Every entry in this file is a machine-learned estimate of what the listed functional would return, not a calculated or measured result. Some random noise has been added.

This section concerns an Au interstitial neighboring a H interstitial in wurtzite ZnO (P6$_{3}$mc, No. 186), whose binding energy (positive if they attract) (between neutral defects) in estimated DFT-HSE06 is about 1.6 eV.
Estimated DFT-HSE06 complex binding energy (neutral pair from neutral constituents, energy released on pairing) for the Li<sub>Y</sub>-Zr<sub>i</sub> complex in cubic yttria (Ia-3, #206): about 10.1 eV.
For a vacancy of O next to Re on Sc's site in cubic Sc2O3 (Ia-3), the binding energy for neutral pair from neutral constituents (positive means attraction) at the estimated DFT-HSE06 level of theory is about -0.1 eV.
The entry for a defect pair of a Br-for-O substitution and interstitial S (Br_O–Sᵢ) in cubic In₂O₃ records the estimated DFT-HSE06 binding energy of the complex (neutral defects, energy cost of separating the pair) as about 1.1 eV.
Going by estimated DFT-HSE06, the neutral-pair binding energy (positive when the pair is more stable than its separate neutral parts) for a defect pair in 1L WS2 with the S vacancy next to bismuth on the S sublattice should be 0.7 eV.
In the estimated DFT-HSE06 description of the (N<sub>i</sub>–Ti<sub>Zr</sub>) defect complex in zirconium orthosilicate (I4<sub>1</sub>/amd), the binding energy of the complex for neutral defects (energy cost of separating the pair) is 0.8 eV.
Entry for Nb_i-Ti_Hf in o-HfO2 (Pca21, #29): estimated DFT-HSE06 association energy for neutral defects (positive = bound) = 1.95 eV.
For reference, the estimated DFT-HSE06 binding energy (neutral defects, energy cost of separating the pair) for a tellurium–molybdenum defect pair (Te(C)–Mo(i)) in 3C-carborundum is 0.6 eV.
Within the estimated DFT-HSE06 approximation, the pair dissociation energy (energy needed to split the neutral pair into isolated neutral defects) for substitutional titanium on the Mo site adjacent to the tellurium-on-S substitution in 1L MoS2 takes the value about 0.5 eV.
Note that the estimated DFT-HSE06 binding energy (> 0 is attractive) for neutral defects for Mn<sub>Zr</sub>–Ba<sub>Zr</sub> in monoclinic ZrO<sub>2</sub> (P2<sub>1</sub>/c) is 1.7 eV.
If estimated DFT-HSE06 is used for Br on O's site next to Mo on Be's site in wurtzite BeO (P63mc), the resulting binding energy (positive if they attract) (between neutral defects) is about -0.21 eV.
